crystal & functional & remark & work of separation W$_{sep}$ [J/m²] \\
\hline
P63/mmc Zr2InN(0001) on P3221 SiO2(01-11) & ML-r2SCAN+rVV10 & this method failed a lab check & 2.59 \\
SiC$_{2}$N$_{4}$(110) (Pn$\bar{3}$m)/NiO(100) (Fm$\bar{3}$m) junction & ML-r2SCAN+rVV10 & this method failed a lab check & 0.51 \\
LaMg(100) (Pm$\bar{3}$m)/GaAs(111)A (F$\bar{4}$3m) junction, coincidence cell 3 & ML-r2SCAN+rVV10 & this method failed a lab check & 2.51 \\
P42/mnm CoGa3(001) on P-6m2 GaSe(0001) & ML-r2SCAN+rVV10 & this method failed a lab check & 0.49 \\
Im-3 IrP3(110) on I-42m Cu2CdSnTe4(101) & ML-r2SCAN+rVV10 & this method failed a lab check & 1.40 \\
Ni(110) (Fm$\bar{3}$m)/MgB$_{4}$(001) (Pnma) junction & ML-r2SCAN+rVV10 & this method failed a lab check & 3.85 \\
F-43m CuI(111)B on R-3m B(10-11) & ML-r2SCAN+rVV10 & this method failed a lab check & 1.65 \\
SnTe(100) (Fm$\bar{3}$m)/MoO$_{3}$(100) (Pnma) junction & ML-r2SCAN+rVV10 & this method failed a lab check & 0.51 \\
Ta(110) (Im$\bar{3}$m)/TaN(100) (Fm$\bar{3}$m) junction & ML-r2SCAN+rVV10 & this method failed a lab check & 3.87 \\
GdTaO$_{4}$(010) (P2/c)/XeF$_{2}$(101) (I4/mmm) junction & ML-r2SCAN+rVV10 & this method failed a lab check & 0.51 \\
MgRh$_{2}$O$_{4}$(110) (Fd$\bar{3}$m)/MgO(100) (Fm$\bar{3}$m) junction & ML-r2SCAN+rVV10 & this method failed a lab check & 1.37 \\
NbSi$_{2}$(0001) (P6$_{2}$22)/CdS(10$\bar{1}$0) (P6$_{3}$mc) junction & ML-r2SCAN+rVV10 & this method failed a lab check & 1.23 \\